Estimated by a model fitted to DFT

Calculations on the Cl_O-W_Sn pair in tetragonal SnO with ML-predicted HSE06 yield an association energy for Cl_O(+1) + W_Sn(0) → Cl_O–W_Sn(+1) of 0.11 eV.
Calculations on B on Hf's site next to interstitial N in monoclinic HfO2 with ML-predicted HSE06 (remark: shallow levels aren't counted) yield a E(0/-2) − E_VBM of 3.07 eV.
With ML-predicted HSE06, we obtain for the 1NN complex of the Lu_In substitutional defect with a single Sr atom replacing In in bixbyite In2O3 (remark: shallow levels aren't counted) a depth of the +1/0 level below the CBM of 2.16 eV.
Calculations on the nearest-neighbour pair of Cl at a site normally held by O and substitutional Cd on the Ge site in alpha-quartz GeO2 [P3121] with estimated HSE06 (remark: shallow levels aren't counted) yield a ε(+2/+1) − E_V of 0.15 eV.
Calculations on C on N's site next to Sn on Si's site in β-Si3N4 with ML-estimated HSE06 (remark: shallow levels aren't counted) yield a ε(0/-1) referenced to the valence band edge of 2.06 eV.
Calculations on the nearest-neighbour configuration of the P_O substitutional defect and Mo occupying one Al site in rhombohedral LaAlO3 [R-3c] with ML-HSE06 yield a binding energy associated with Mo_Al(0) + P_O(-1) → Mo_Al–P_O(-1) of 0.62 eV.
Calculations on lanthanum replacing an aluminum atom next to tin on the aluminum site in alpha-Al2O3 [R-3c] with estimated HSE06 yield a binding energy for La_Al(0) + Sn_Al(-1) + e⁻ → La_Al–Sn_Al(-2) of 0.39 eV.
With estimated HSE06, we obtain for a complex of an extra, interstitial Li atom and an extra, interstitial N atom in zincite (ZnO) (remark: shallow levels aren't counted) a position of the +2/+1 level above the VBM of 0.53 eV.
With surrogate HSE06, we obtain for Hf occupying one Ga site adjacent to one Mg atom in place of a host Ga atom in wurtzite GaN [P63mc] a binding energy for E_F pinned at the conduction band's bottom of 0.54 eV.
With ML-estimated HSE06, we obtain for Cl on P's site next to a vacancy of P in zinc-blende InP a binding energy (positive if they attract) (Cl_P(+2) + v_P(-1) → Cl_P–v_P(+1)) of 0.94 eV.
With ML-estimated HSE06, we obtain for In_i in the +1 charge state in Ga2O3 [C2/m] (β-phase) an activation energy for migration of 0.98 eV.
Calculations on the C_Zr-Si_O pair in monoclinic ZrO2 with ML-predicted HSE06 (remark: shallow levels aren't counted) yield a E(+2/0) − E_VBM of 3.3 eV.